Surrogate-model predictions

Within ML-HSE06, migration of the F_{As}–Va_{As} pair in GaAs (gallium arsenide) (q=+1) is found to have a migration barrier of 2.58 eV.